Predictions of a model fitted to DFT for known or invented materials (not simulated directly):

1. orthorhombic Ba₃SrSb₂O (No. 38): ML-r2SCAN+rVV10 κ_min 0.394 W m⁻¹ K⁻¹